Machine-learning estimates, not calculations

4H-CSi in P6_3mc, No. 186, Ti replacing Si adjacent to S replacing Si | ML-estimated HSE06 | binding energy (positive if they attract) (Fermi level at the valence band's top) 0.17 eV
wurtzite GaN, migration of the Zr interstitial, q = +2 | ML-HSE06 | migration barrier 1.86 eV
alpha-Al2O3 in R-3c, No. 167, S replacing O adjacent to La replacing Al | surrogate HSE06 (remark: shallow levels aren't counted) | transition level below conduction band (+2/+1) 6.01 eV
zircon-type O4SiZr, migration of the Cl interstitial, q = +3 | estimated HSE06 | migration barrier 1.19 eV
GaInO4Zn in P2/m, No. 10, Co interstitial adjacent to a Ga vacancy, ordered alloy structure | ML-estimated HSE06 | binding energy (positive if they attract) (v_Ga(-2) + Co_i(+2) → v_Ga–Co_i(0)) 4.27 eV
rock salt MgO, diffusion of the Cl_O-V_O complex, q = +3 | ML-predicted r2SCAN | migration barrier 2.3 eV
wurtzite OZn, Si replacing O adjacent to Sc replacing Zn | ML-predicted HSE06 | binding energy (positive if they attract) (between neutral defects) 0.03 eV
monoclinic HfO2, Na interstitial adjacent to C replacing O | ML-HSE06 | binding energy (positive if they attract) (C_O(+4) + Na_i(+1) → C_O–Na_i(+5)) -0.5 eV